Surrogate-model predictions

tetragonal germanium dioxide, indium at the germanium position paired with tungsten at the germanium position by estimated HSE06 => E_b for E_F at the VBM (> 0 is attractive) 0.67 eV
monoclinic zirconia, hafnium at the zirconium position paired with phosphorus at the oxygen position by estimated HSE06 => E_b for (Hf(Zr)-P(O))^{•••} from Hf(Zr)^{×} + P(O)^{•••} (> 0 is attractive) 0.1 eV
zinc-blende GaP [F-43m], Ti on Ga's site next to a vacancy of Ga by ML-estimated HSE06 (remark: shallow levels aren't counted) => (0/+) thermodynamic transition level above the valence band edge 0.12 eV
beta-silicon nitride [P63/m], lanthanum at the silicon position paired with titanium at the silicon position by ML-HSE06 (remark: shallow levels aren't counted) => (2-/-) thermodynamic transition level above the valence band edge 4.24 eV
diamond-cubic Ge [Fd-3m], interstitial Cu next to interstitial Li by ML-predicted HSE06 => E_b for neutral defects (> 0 is attractive) 0.08 eV
C54 titanium disilicide, vacancy-mediated hydrogen diffusion on the silicon sublattice by ML-r2SCAN => migration barrier 0.76 eV
BAs [F-43m], Pt migration by the interstitial mechanism, zinc-blende, charge +1 by ML-estimated r2SCAN => migration barrier 1.25 eV
α-quartz silica, vacancy-mediated sulfur diffusion on the oxygen sublattice, q = -2 by ML-predicted r2SCAN => migration barrier 4.97 eV
ceria (CeO2) [Fm-3m], Li on Ce's site next to Sc on Ce's site by ML-predicted HSE06 (remark: shallow levels aren't counted) => (2-/-) thermodynamic transition level above the valence band edge 1.21 eV
zinc-blende ZnSe, vacancy-mediated yttrium diffusion on the zinc sublattice, q = -1 by ML-estimated r2SCAN => migration barrier 1.6 eV
monoclinic gallium oxide, tin at the gallium position paired with a cobalt interstitial defect by estimated HSE06 => E_b for (Sn(Ga)-Co(i))^{×} from Sn(Ga)^{•} + Co(i)^{•} + 2 e⁻ (> 0 is attractive) -0.43 eV
cubic carbon [Fd-3m], sodium interstitial defect paired with an oxygen interstitial defect by surrogate HSE06 (remark: shallow levels aren't counted) => (-/+) thermodynamic transition level above the valence band edge 2.94 eV
θ-alumina, iron hopping between interstitial positions, q = 0 by estimated r2SCAN => migration barrier 0.17 eV
h-BN [P63/mmc], B on N's site next to In on B's site by ML-predicted HSE06 => E_b for (B(N)-In(B))′ from B(N)′ + In(B)^{×} (> 0 is attractive) 1.23 eV
monoclinic HfO2 [P21/c], interstitial N next to interstitial N by estimated HSE06 => E_b for E_F at midgap (> 0 is attractive) 1.32 eV
wurtzite GaN [P63mc], F on N's site next to Na on Ga's site by ML-predicted HSE06 (remark: shallow levels aren't counted) => (0/+) thermodynamic transition level above the valence band edge 0.3 eV